- La₂Rh₆As₃(314̄0) slab (space group P6̄2m, hexagonal): ML-r2SCAN meta-GGA surface energy γ 1.35 J/m^2
- CsHg₂AlS₄ (space group I222, orthorhombic), neutral missing S atom, S-rich regime: ML-r2SCAN+rVV10 formation energy 1.66 eV